Machine-learning estimates, not calculations

{"formula": "wurtzite GaN", "sg": "P63mc", "case": "pair made of C incorporated on the Ga sublattice and a F interstitial", "xc": "surrogate DFT-HSE06", "binding energy (positive if they attract) (C_Ga(+1) + F_i(0) → C_Ga–F_i(+1)) [eV]": 1.74}
{"formula": "monoclinic HfZrO4", "sg": "Pc", "case": "pair made of Mn incorporated on the Zr sublattice and a Co interstitial, chemically ordered alloy", "xc": "estimated DFT-HSE06", "binding energy (positive if they attract) (Mn_Zr(+1) + Co_i(+4) → Mn_Zr–Co_i(+5)) [eV]": -0.12}
{"formula": "w-AlN", "case": "pair made of P incorporated on the Al sublattice and P incorporated on the N sublattice", "xc": "surrogate DFT-HSE06", "binding energy (positive if they attract) (Fermi level at mid-gap) [eV]": 0.85}
{"formula": "baddeleyite (ZrO2)", "case": "pair made of Ag incorporated on the Zr sublattice and In incorporated on the Zr sublattice", "xc": "ML-DFT-HSE06", "binding energy (positive if they attract) (Ag_Zr(-2) + In_Zr(-1) → Ag_Zr–In_Zr(-3)) [eV]": -0.12}